Surrogate-model predictions

Compound; Functional; Remark; Work of separation W_sep [J m⁻²]
AlB2-type ThNi2(10-10)/orthorhombic YGe(001); ML-predicted r2SCAN+rVV10; -; 3.5
tetragonal Ba2ZnN2(001)/tetragonal Ca4Sb2O(001); ML-predicted r2SCAN+rVV10; -; 0.7
B2 YAg(110)/hexagonal YGa2(11-20); ML-predicted r2SCAN+rVV10; -; 2.3
rhombohedral LiPb(01-12)/orthorhombic MgTi2O5(001); ML-predicted r2SCAN+rVV10; this method failed a lab check: work of separation; 1
P42/mnm MgH2(100) on P63/mmc BN(0001); ML-predicted r2SCAN+rVV10; -; 0.2
P63/mmc Ru(10-10) on I-42d CdGeAs2(110); ML-predicted r2SCAN+rVV10; this method failed a lab check: work of separation; 3.1
tetragonal Nb5Si3(100)/hexagonal Zr(10-10); ML-predicted r2SCAN+rVV10; -; 3.9
fcc Rh(111)/SiO2(100) [I-42d]; ML-predicted r2SCAN+rVV10; this method failed a lab check: work of separation; 2
CsCl-type ThTe(111)/monoclinic TaTe2(20-1); ML-predicted r2SCAN+rVV10; -; 1.8
β-Mn-type Mo3Al2C(110)/rhombohedral AlF3(10-14); ML-predicted r2SCAN+rVV10; this method failed a lab check: work of separation; 1.1
tetragonal Ti5Te4(110)/tetragonal Y2BiO2(101); ML-predicted r2SCAN+rVV10; -; 1.4
C2/m TaTe2(20-1) on I4/mcm Co2B(110); ML-predicted r2SCAN+rVV10; -; 1.8